Surrogate-model predictions

CuAlS2(110) with a HfMo2(110) overlayer | ML-estimated r2SCAN+rVV10 (remark: this method failed a lab check: work of separation) | work of interfacial separation: 2.77 J m⁻²
PtGe2(110) with a Co2FeGa(100) overlayer | ML-estimated r2SCAN+rVV10 | work of interfacial separation: 3.11 J m⁻²